Formula; Functional; Remark; Estimated E_g (Tauc) [eV]
amorphous Al0.86Mg0.14OxNy (N/(N+O) = 0.26); ML-r2SCAN with HSE06's shift; "a learned potential made the glass; this method failed a lab check"; 4.41